Estimated by a model fitted to DFT

With ML-hybrid DFT (HSE06), we obtain for vacancy-assisted diffusion of substitutional Zr on Si sites in 3C-SiC (+2 charge state) a migration barrier of 6.54 eV.
With ML-estimated hybrid DFT (HSE06), we obtain for N on O's site next to Sr on Sn's site in rutile SnO2 (P42/mnm) a pair binding energy (positive if bound) for N_O^{+4} + Sr_Sn^{0} ⇌ (N_O–Sr_Sn)^{+4} of 3.55 eV.
With ML-predicted hybrid DFT (HSE06), we obtain for C_i-Na_i in wurtzite GaN (P6_3mc, No. 186) a pair binding energy (positive if bound) for C_i^{+1} + Na_i^{+1} ⇌ (C_i–Na_i)^{+2} of -0.14 eV.
With estimated DFT (r2SCAN), we obtain for I migration by the interstitial mechanism in GeO2 (P3121) (α-quartz, charge +3) a migration barrier of 1.05 eV.
With ML-estimated hybrid DFT (HSE06), we obtain for Na_Si-Te_O in quartz (SiO2) (P3_221, No. 154) a pair binding energy (positive if bound) for neutral defects of 6.14 eV.
With ML-hybrid DFT (HSE06), we obtain for C_O-Lu_In in bixbyite In2O3 a pair binding energy (positive if bound) for Fermi level at the host's own trapped hole's level of -0.06 eV.
With ML-hybrid DFT (HSE06), we obtain for Zr_B-V_B in c-BN (remark: shallow levels aren't counted) an ε(+1/0) − Ev of 0.95 eV.
With estimated hybrid DFT (HSE06), we obtain for a pair made of Co in an interstitial position and vanadium in an interstitial position in diamond-cubic Ge (remark: shallow levels aren't counted) an ε(+2/+1) − Ev of 0.32 eV.
With ML-predicted hybrid DFT (HSE06), we obtain for Sc_Zn-V_Ga in InGaZnO4 (P2/m, No. 10) (an ordered alloy) (remark: shallow levels aren't counted) an ε(-1/-2) − Ev of 1.33 eV.
Calculations on Ga_Si-Mg_Si in c-Si with ML-estimated hybrid DFT (HSE06) (remark: shallow levels aren't counted) yield an ε(0/-1) − Ev of 0.44 eV.
With ML-predicted hybrid DFT (HSE06), we obtain for Li_Al-Zr_Al in sapphire (Al2O3) (remark: shallow levels aren't counted) an ε(-1/-2) − Ev of 7.14 eV.
With estimated hybrid DFT (HSE06), we obtain for Sb_Mg-Cu_i in rock-salt MgO a pair binding energy (positive if bound) for p-type limit, EF = Ev of -3.86 eV.